Predictions of a model fitted to DFT for real and hypothetical materials (not calculations)

La$_2$CrS$_6$(0 0 1) slab (No. 15), from the bulk band edges | ML-r2SCAN meta-GGA | IP: 5.24 eV
scheelite hafnium germanate(0 0 1) slab, from the bulk band edges | ML-r2SCAN meta-GGA | IP: 8.04 eV
Ra$_2$SrO$_3$(10$\bar{1}$0) slab (No. 164), from the bulk band edges | ML-HSE06 hybrid DFT | IP: 3.92 eV
Ba$_3$O$_2$Se(10$\bar{1}$2) slab (No. 164), from the bulk band edges | ML-HSE06 hybrid DFT | IP: 4.07 eV